Output of a DFT surrogate for materials that may not exist (not simulated directly)

We ran ML-r2SCAN+rVV10 on single-layer GaS in contact with Cu(110) and found that its Wad (unrelaxed) is 0.75 J m-2.

We ran ML-r2SCAN+U on SrSb2O5F (R3) and found that its bare plasma frequency ωpl is 2.46 eV.

We ran ML-r2SCAN on Sr3Cd on amorphous HfO2 (remark: a learned potential made the glass) and found that its W_sep (unrelaxed) is 2.47 J m-2.

When the interface of GaSb with GaAs on GaSb(001) is calculated with ML-HSE06 with spin–orbit coupling (remark: this method failed a lab check), the ΔEc (second layer relative to the first layer) is -0.71 eV.

When BaF2(110) deposited on ZrSe3(001) is calculated with ML-r2SCAN+rVV10 (remark: this method failed a lab check), the work of separation W_sep is 0.27 J m-2.

When the interface of In0.0625Al0.875Ga0.0625Sb with AlP0.1875Sb0.8125 on Al0.9375Ga0.0625Sb(001) is calculated with ML-HSE06 with spin–orbit coupling (remark: this method failed a lab check), the ΔEc (second layer relative to the first layer) is -0.32 eV.

We ran ML-r2SCAN on Sr2TaNbO7 (strontium tantalum niobium oxide) (Cc) and found that its total (electronic + ionic) dielectric constant is 74.

When non-crystalline Al21.8Si12.4La3.4O62.5 is calculated with ML-r2SCAN with HSE06's shift (remark: a learned potential made the glass; this method failed a lab check), the predicted optical band gap (Tauc) is 6.56 eV.

We ran ML-r2SCAN+rVV10 with HSE06 band edges on MgAl2C2(0001) with a PbTe(100) overlayer and found that its ΔEv (film relative to the substrate) is -0.29 eV.

When Ba2GeTe2Se24S2 (Cmmm) is calculated with ML-r2SCAN+rVV10, the me* is 0.73 m0.

We ran ML-HSE06 on K2YSbTe4 (P2/m) and found that its predicted bandgap energy is 1.77 eV.

When Co on the Mg site in MgCoSe2 (magnesium cobalt selenide) (R3m) (defect formation energy minimized over growth conditions) is calculated with ML-r2SCAN+rVV10 with HSE06 band edges (remark: further charges may be stable), the midgap formation energy is 0.01 eV.

When Ba3Pd2 intermetallic (R-3) is calculated with ML-r2SCAN, the ΔHf is -0.49 eV/atom.

When Hf(CO3)2 (P6_3/mmc) is calculated with ML-r2SCAN, quasi-harmonic to first order, the r2SCAN-calculated average linear thermal expansivity at T = 300 K is 4.9 ×10⁻⁶ K⁻¹.

We ran ML-r2SCAN on ZrOs2/CdSe(0001) and found that its interface energy E_int is 0.27 J m-2.

We ran ML-r2SCAN on a (11-1)-oriented surface of Na3GaSe3 (sodium gallium selenide) (C2/c) and found that its ionization potential (IP) is 4.75 eV.